Surrogate-model predictions

At the ML-hybrid DFT (HSE06) level, the complex formed by vanadium on the silicon site and vanadium on the silicon site in 4H-SiC [P63mc, no. 186] shows an Eb for vanadium_Si^{1-} + vanadium_Si^{1-} -> (vanadium_Si–vanadium_Si)^{2-} (> 0 is attractive) of -0.22 eV.
At the ML-estimated HSE06 level, Ti replacing an Al atom next to interstitial H in w-AlN (remark: shallow levels aren't counted) shows a E(0/-1) − E_VBM of 4.36 eV.
According to surrogate HSE06, C on the Ge site next to Y at a Ge site in α-quartz GeO2 [P3121] has a binding energy (positive if they attract) (C_Ge(0) + Y_Ge(0) → C_Ge–Y_Ge(0)) of 1.4 eV.
At the ML-predicted HSE06 level, a W atom occupying a Zr site paired with a Cr_i interstitial in monoclinic ZrO2 shows an energy lowering upon pairing, W_Zr(0) + Cr_i(+1) → W_Zr–Cr_i(+1) of 0.59 eV.